At the ML-r²SCAN level, Zr3V2FeNi18Ge6 [No. 8] shows an atomization energy per atom of 5.0 eV atom⁻¹. According to ML-r²SCAN, Ba3Al2Si2 [No. 71] has an elastic modulus c66 of 31 GPa.